Estimated by a model fitted to DFT

Task: estimate the ML-r²SCAN+rVV10 result for I222 Ag<sub>2</sub>BaSnS<sub>4</sub>(100) covered by P-3m1 BaMg<sub>2</sub>Bi<sub>2</sub>(0001).
Answer: W<sub>sep</sub> 0.51 J m⁻²

Q: What does ML-r²SCAN+rVV10 give for Pnma TiSi(001) on Cmc21 MoP2(021)?
A: The W<sub>sep</sub> is 2.45 J m⁻².

Q: What does ML-r²SCAN+rVV10 give for I4/mmm In(001) covered by Pnma Pd<sub>3</sub>B(110)?
A: The W<sub>sep</sub> is 2.71 J m⁻².

Task: estimate the ML-r²SCAN+rVV10 result for Fm-3m NaF(100) covered by P-31m Ta<sub>2</sub>N(10-10) (remark: this method failed a lab check: work of separation).
Answer: W<sub>sep</sub> 0.67 J m⁻²

Q: What does ML-r²SCAN+rVV10 give for P63/mmc ScTe(10-13) on P-3m1 HfTe2(0001)?
A: The W<sub>sep</sub> is 0.89 J m⁻².

Q: What does ML-r²SCAN+rVV10 give for P6<sub>3</sub>/mmc Ti<sub>3</sub>Al(0001) covered by Fm-3m AcH<sub>2</sub>(110)?
A: The W<sub>sep</sub> is 1.72 J m⁻².

Q: What does ML-r²SCAN+rVV10 give for P63/mmc Mg(0001) on Fm-3m NiSi2(110)?
A: The W<sub>sep</sub> is 1.65 J m⁻².

Task: estimate the ML-r²SCAN+rVV10 result for P-4m2 AlInP<sub>2</sub>(112) [zincblende (110)] covered by Pnma CoB(110) (remark: this method failed a lab check: work of separation).
Answer: W<sub>sep</sub> 2.92 J m⁻²